These calculated values have been blurred a little, so none is exact.

The approximate r2SCAN+rVV10 with HSE06 band edges functional places the Φ$_{Bp}$ for an I4/mmm In(110) contact to Pnma Li$_3$PO$_4$(100) (remark: this method failed a lab check: a barrier's change between two metals on one substrate) at about 4.29 eV.
For the GdSi/Si(001) interface, with segregated S (remark: this method failed its lab check; 4f levels left out), the Φ$_{Bp}$ expected from approximate r2SCAN with HSE06 band edges is 1.3 eV.
Question: For a P6$_3$/mmc C(0001) contact to R$\bar{3}$ ZnPtF$_6$(12$\bar{3}$2) (remark: this method failed a lab check: a barrier's change between two metals on one substrate), what is the Φ$_{Bp}$ in approximate r2SCAN+rVV10 with HSE06 band edges? Answer: 3.42 eV.
Approximate r2SCAN with HSE06 band edges predicts the Φ$_{Bp}$ for the Hf$_3$Si$_2$/InAlAs$_2$(110) interface (remark: this method failed a lab check: a barrier's change between two contacts on one III–V crystal; this method failed a lab check: a barrier's change between two nitrides or other such compounds on Si or Ge) to be 0.30 eV.
Property: Φ$_{Bp}$; system: the YC$_2$/CdS(10$\bar{1}$0) interface (remark: this method failed its lab check); approximate r2SCAN with HSE06 band edges value: 2.05 eV.
If approximate r2SCAN+rVV10 with HSE06 band edges is used for I4/mcm Ir3Si(001) on P63mc CdSe(11-20) (remark: this method failed a lab check: a barrier's change between two metals on one substrate), the resulting Φ$_{Bp}$ is about 1.39 eV.
Approximate r2SCAN+rVV10 with HSE06 band edges puts the Φ$_{Bp}$ for Fm-3m Ag(100) on P21/c Bi2O3(010) (remark: this method failed a lab check: a barrier's change between two metals on one substrate) at about 2.3 eV.
In the case of the TiSi/InGaP$_2$(110) interface (remark: this method failed a lab check: a barrier's change between two contacts on one III–V crystal; this method failed a lab check: a barrier's change between two nitrides or other such compounds on Si or Ge), the Φ$_{Bp}$ from approximate r2SCAN with HSE06 band edges is 1.13 eV.
Entry for LaPt2 on CdTe(001) (remark: this method failed its lab check): approximate r2SCAN with HSE06 band edges Φ$_{Bp}$ = 1.3 eV.
For the Ti$_2$N/AlN(10$\bar{1}$0) interface (remark: this method failed its lab check), the Φ$_{Bp}$ expected from approximate r2SCAN with HSE06 band edges is 2.38 eV.
In approximate r2SCAN+rVV10 with HSE06 band edges, the Φ$_{Bp}$ associated with a P4/mmm PdHg(101) contact to Pa$\bar{3}$ PtP$_2$(100) (remark: this method failed a lab check: a barrier's change between two metals on one substrate) is about 0.68 eV.
Within approximate r2SCAN+rVV10 with HSE06 band edges, the Φ$_{Bp}$ for a Pm$\bar{3}$m LaZn(110) contact to P4mm PbTiO$_3$(100) (remark: this method failed a lab check: a barrier's change between two metals on one substrate) comes to about 2.40 eV.
Within the approximate r2SCAN with HSE06 band edges approximation, the Φ$_{Bp}$ for ErSb on SiGe(110) (remark: this method failed its lab check; 4f levels left out) takes the value about 0.31 eV.
The approximate r2SCAN with HSE06 band edges functional places the Φ$_{Bp}$ for RuSc in contact with a-HfSiO$_4$ (remark: a learned potential made the glass; doubtful) at about 4.98 eV.
In this work, the Φ$_{Bp}$ for Be on O-terminated diamond(111) (remark: this method failed its lab check) at the approximate r2SCAN with HSE06 band edges level is 4.8 eV.
The approximate r2SCAN with hybrid band edges hole tunneling barrier for GaN covered by a-Sc$_{0.7}$Al$_{0.3}$O$_{1.5}$ (remark: a learned potential made the glass) is 1.0 eV.
